Estimated by a model fitted to DFT

crystal	method	remark	work of separation [J m-2]
P-4m2 AlGaAs2(112) [zincblende (110)] on R-3 CaSnO3(10-14)	ML-predicted r²SCAN+rVV10	-	1.6
V6Si5 (011) on top of Au2O3 (110)	ML-predicted r²SCAN+rVV10	this method failed a lab check: work of separation	5.78